Surrogate-model predictions

| compound | functional | work of separation W_sep [J/m²] |
|---|---|---|
| orthorhombic SrH2(011) deposited on trigonal GaPO4(0001) | estimated r²SCAN+rVV10 | 1.9 |